Estimates, from a fitted model

# ML-estimated highest optical phonon frequency [cm⁻¹]; ML-estimated volume per atom [Å³]; ML-estimated shear modulus [gigapascals]
Ca6InN5 | 617 17.59 39.7
LuIn0.75Co0.25O2.982 | 695 12.47 71
Ge3Ag16S14 | 383 20.5 13.7
Na2TeBr6 | 213 32.0 6.7
Cd(BrO3)2 | 839 15.61 14.7
IrO4Se | 856 12.99 36.4
Mo3Cr2C | 580 12.56 115
CrAg0.7Cu0.3P2S6 (P2/c) | 643 20.2 15.8
SnCrSe3 | 288 23.3 20.1
Ba3PO5F | 1039 16.93 30.7
MnSc2O4 | 653 12.14 67
AlRhMo6H38O40 (P-1) | 2872 9.86 12.5
GdMnC3 (Pnma) | 1193 11.91 80
SrNi2Se3 | 252 21.1 21.8
KSi2TiO6 | 1064 12.49 53
Rb3FeCl6O12 | 963 17.60 9.9
CoAuS3 | 416 17.41 37.8
NaAg3(IrO3)2 | 668 13.10 30.1
BaB1.6C0.4 | 1137 17.84 47.2
EuGaGeH | 837 18.74 36.8
CsInO2 | 584 19.82 25.8
As0.45Ge0.55 | 255 21.9 35.3
Tl3BiO8 | 651 13.67 43.0
Sr2Ta4MnO14 | 913 12.70 82